compound	symmetry	case	theory	result
SrRuF₆(01-1) surface	P-1	from the bulk band edges	ML-HSE06	ionization energy 8.50 eV
MoNiSn2	Fm-3m	(210) surface	ML-r2SCAN	work function φ 4.44 eV